At the ML-DFT (r2SCAN) level, Hf₃SnO₇ (space group P2₁) shows a formation energy of -3.29 eV per atom.

According to ML-r2SCAN on a learned potential's paths, Fe diffusion via vacancies in Fe₃AlSn₂ (space group P6/mmm) (path: the easiest) has a migration barrier of 1.48 eV.